Estimated by a model fitted to DFT

| Crystal | Symmetry | Case | Method | Result |
|---|---|---|---|---|
| quartz (SiO₂) | P3₂21 | defect pair of an yttrium-on-silicon substitution and a copper interstitial defect (Y_{Si}–Cuᵢ) | ML-hybrid DFT (HSE06) | pairing energy (isolated defects minus complex) for EF at the VBM 0.31 eV |
| HfSiO4 | I41/amd | Ge on Si's site next to a vacancy of Si | ML-hybrid DFT (HSE06) | pairing energy (isolated defects minus complex) for (Ge_{Si}–V_{Si})′ formed from Ge_{Si}× + V_{Si}′ 0.06 eV |